Values estimated by a neural network for materials that may not exist

With ML-r²SCAN+rVV10 shifted to the HSE06 gap, we obtain for CuZn2InS4 (space group No. 148) a limiting efficiency of a 0.5-micrometre-thick solar cell based on the direct absorption spectrum of 22 %. Calculations on YCuZn2Te4 (space group No. 160) with ML-r²SCAN shifted to the HSE06 gap yield a limiting efficiency of a 0.5-micrometre-thick solar cell based on the direct absorption spectrum of 14 %.